{"compound": "LaPt2 on top of Ge(110)", "method": "ML-r²SCAN with HSE06 band edges", "remark": "this method failed a lab check", "n-type Schottky barrier [eV]": 0.57}
{"compound": "Ta3B4 on top of AlAs(001)", "method": "ML-r²SCAN with HSE06 band edges", "remark": "this method failed a lab check", "n-type Schottky barrier [eV]": 0.86}
{"compound": "NbGe2 on SiGe(110)", "method": "ML-r²SCAN with HSE06 band edges", "remark": "this method failed a lab check", "n-type Schottky barrier [eV]": 0.68}
{"compound": "BeCu on top of 3C-SiC(110)", "method": "ML-r²SCAN with HSE06 band edges", "remark": "this method failed a lab check", "n-type Schottky barrier [eV]": 0.64}
{"compound": "RuSb on top of O-terminated diamond(001)", "method": "ML-r²SCAN with HSE06 band edges", "remark": "this method failed a lab check", "n-type Schottky barrier [eV]": 3.05}
{"compound": "PtGe on top of c-BN(110)", "method": "ML-r²SCAN with HSE06 band edges", "remark": "this method failed a lab check", "n-type Schottky barrier [eV]": 2.67}
{"compound": "VH2 on top of GaP(001)", "method": "ML-r²SCAN with HSE06 band edges", "remark": "this method failed a lab check", "n-type Schottky barrier [eV]": 1.04}
{"compound": "ScH2 on top of Ge(001)", "method": "ML-r²SCAN with HSE06 band edges", "remark": "this method failed a lab check", "n-type Schottky barrier [eV]": 0.38}